Estimated by a model fitted to DFT

ML-estimated HSE06 predicts that Nb on Zr's site next to Zn on Zr's site in monoclinic ZrO2 (remark: shallow levels aren't counted) has a ε(+1/0) referenced to the valence band edge of 0.99 eV.

estimated HSE06 gives Ba on Zn's site next to Li on Zn's site in wurtzite ZnO (remark: shallow levels aren't counted) a 0/-1 level, VBM-referenced of 0.47 eV.

ML-predicted HSE06 predicts that interstitial Co next to interstitial O in wurtzite AlN (remark: shallow levels aren't counted) has an energy of the -1/-2 transition above the valence band top of 5.57 eV.

ML-predicted HSE06 gives a Si_C substitution beside Cd on the Si site in 4H-SiC (remark: shallow levels aren't counted) a transition level above valence band (+1/0) of 0.87 eV.

surrogate HSE06 predicts that the first-neighbour pair formed by Cu at an interstitial site and an extra Hf atom between lattice sites in monoclinic HfO2 (remark: shallow levels aren't counted) has a (0/-1) level measured from the valence band maximum of 5.03 eV.

ML-estimated HSE06 gives S on the O sublattice and the Cr_i defect on neighbouring sites in β-Ga2O3 (remark: shallow levels aren't counted) an energy of the +5/+4 transition above the valence band top of 0.98 eV.